Surrogate-model predictions

When cubic AuZn(100) on thortveitite-type In$_2$Si$_2$O$_7$(010) is calculated with surrogate r2SCAN+rVV10 (remark: this method failed a lab check: work of separation), the work of separation W$_{sep}$ is 2.1 J m-2.
We ran surrogate r2SCAN+rVV10 on a K(110)/N-terminated tungsten carbide-type TaN(0001) stack (remark: this method has passed no lab check, and failed one on pairs that react) and found that its work of separation W$_{sep}$ is 2 J m-2.
When fcc Pt(111) on orthorhombic P$_2$O$_5$(100) is calculated with surrogate r2SCAN+rVV10 (remark: this method failed a lab check: work of separation), the work of separation W$_{sep}$ is 0.3 J m-2.
We ran surrogate r2SCAN+rVV10 on a Cu(001)/Ni$_2$Si(101) stack (remark: this method has passed no lab check, and failed one on pairs that react) and found that its work of separation W$_{sep}$ is 3.4 J m-2.
When a Na(110)/ZrC(110) stack is calculated with surrogate r2SCAN+rVV10 (remark: this method has passed no lab check, and failed one on pairs that react), the work of separation W$_{sep}$ is 1.4 J m-2.
We ran surrogate r2SCAN+rVV10 on α-Pa(110) on cubic CuBr(110) (remark: this method failed a lab check: work of separation) and found that its work of separation W$_{sep}$ is 2.1 J m-2.
When cubic NbO(110) on tetragonal ScPO$_4$(100) is calculated with surrogate r2SCAN+rVV10 (remark: this method failed a lab check: work of separation), the work of separation W$_{sep}$ is 1.4 J m-2.
We ran surrogate r2SCAN+rVV10 on hcp Tl(10$\bar{1}$0) on ilmenite-type CaSnO$_3$(01$\bar{1}$2) (remark: this method failed a lab check: work of separation) and found that its work of separation W$_{sep}$ is 0.6 J m-2.
When Au(111) on Bi2O3(−101) (bismite structure) is calculated with surrogate r2SCAN+rVV10 (remark: this method failed a lab check: a work of adhesion's change between two substrates), the work of separation W$_{sep}$ is 0.8 J m-2.
We ran surrogate r2SCAN+rVV10 on hexagonal PtSn(10$\bar{1}$1) on rhombohedral RbLuSe$_2$(11$\bar{2}$0) (remark: this method failed a lab check: work of separation) and found that its work of separation W$_{sep}$ is 1.2 J m-2.
When P63/mmc NiSb(10-11) on P-6m2 MoP(10-10) is calculated with surrogate r2SCAN+rVV10, the work of separation W$_{sep}$ is 2.4 J m-2.
We ran surrogate r2SCAN+rVV10 on tetragonal InBi(001) on cubic NdSe(100) and found that its work of separation W$_{sep}$ is 0.7 J m-2.
We ran surrogate r2SCAN+rVV10 on cubic LaSe(100) on orthorhombic Ag$_2$SO$_4$(001) (remark: this method failed a lab check: work of separation) and found that its work of separation W$_{sep}$ is 1.4 J m-2.
When orthorhombic Ag$_3$Sn(001) on tetragonal ScPO$_4$(110) is calculated with surrogate r2SCAN+rVV10 (remark: this method failed a lab check: work of separation), the work of separation W$_{sep}$ is 0.4 J m-2.
When I4/mmm In(101) on P63/mmc Ta4AlC3(0001) is calculated with surrogate r2SCAN+rVV10, the work of separation W$_{sep}$ is 3 J m-2.
When P6/mmm LaCu2(10-10) on Fd-3m ZnGa2O4(110) is calculated with surrogate r2SCAN+rVV10 (remark: this method failed a lab check: work of separation), the work of separation W$_{sep}$ is 2.3 J m-2.